At the ML-r2SCAN with HSE06's shift level, Si0.89Mg0.11O0.374N1.011 glass (remark: a learned potential made the glass; this method failed a lab check) shows a predicted Tauc gap of 4.83 eV.

At the ML-r2SCAN with HSE06's shift level, Ge23Sb7Si13Te57 glass (remark: a learned potential made the glass; this method failed a lab check) shows a predicted Tauc gap of 0.70 eV.